Properties predicted by machine learning for real and hypothetical materials (not calculations).

SrAu2O4 (I41/a), La on Sr's site; ML-DD-RSH-CAM (remark: further charges may be stable); (+/0) donor level above the valence band 3.42 eV
Cs2AgAsI6 (Fm-3m); ML-HSE; estimated VBM–CBM gap 0.89 eV